| formula | space group | system | theory | remark | result |
|---|---|---|---|---|---|
| non-crystalline zirconium-nitrogen (58 at.% Zr and 42 at.% N, 2.671 g/cc) | - | - | ML-r2SCAN | a learned potential made the glass | ε(0) 17.8 |
| P63/mmc MnTe(11-20) on I41/amd TiO2(101) | - | - | ML-r2SCAN+rVV10 | this method failed a lab check | ideal work of separation 0.55 J/m^2 |
| non-crystalline Si20.9Mg8.4Zr7.3O60.2N3.2 | - | - | ML-r2SCAN with HSE06's shift | a learned potential made the glass; this method failed a lab check | predicted E_Tauc 5.29 eV |
| non-crystalline Zr26.8Na9.3Zn2.7O61.1 | - | - | ML-r2SCAN | a learned potential made the glass | ε(0) 19.5 |
| Al0.125Ga0.875As0.5625Sb0.4375/In0.4375Ga0.5625As0.25P0.75 on GaAs0.8125Sb0.1875(001) | - | - | ML-HSE06+SOC | this method failed a lab check | conduction band discontinuity ΔEc (positive if higher in In0.4375Ga0.5625As0.25P0.75) -0.16 eV |
| CaCl8Li6 | No. 148 | - | ML-r2SCAN | without LO-TO splitting | highest-frequency Γ mode without LO–TO splitting 383 1/cm |
| Ti in the Co matrix (T = 400 K) | - | - | ML-r2SCAN | - | segregation free energy at grain boundaries (ΔF_seg) -0.38 eV |
| ZnP2(001) [P43212] covered by Na2Te(111) [Fm-3m] | - | - | ML-r2SCAN+rVV10 with HSE06 band edges | - | valence band discontinuity ΔEv (positive if higher in Na2Te) -0.57 eV |
| Li2MgSi | No. 216 | Si_i center | ML-r2SCAN with HSE06 band edges | further charges may be stable | ε(0/−) − Ev 0.34 eV |
| F4FrHgK | No. 107 | - | ML-r2SCAN | - | conduction-band effective mass 0.59 m_0 |
| junction between InxGa1−xAs (x = 0.125) and InxGa1−xP (x = 0.125), coherently strained to (001)-oriented GaAs | - | - | ML-HSE06+SOC | this method failed a lab check | valence band discontinuity ΔEv (positive if higher in In0.125Ga0.875As) 0.38 eV |
| Hf3Sb2 | No. 139 | (211) face | ML-r2SCAN+rVV10 | - | work function Φ 4.05 eV |
| Ta3Ir3GaSb2 | Imm2 | - | ML-r2SCAN | - | bulk modulus 197 GPa |
| Cr3Si contact on β-Ga2O3(-201) | - | - | ML-r2SCAN | - | γ_int 1.30 J/m^2 |
| ZnGa2O4(001) with a Ni(001) overlayer | - | - | ML-r2SCAN+rVV10 with HSE06 band edges | - | electron barrier height 1.12 eV |
| non-crystalline Si22.5Ta12.7O40.8N24 | - | - | ML-r2SCAN | a learned potential made the glass | predicted electronic gap counting tail states 2.38 eV |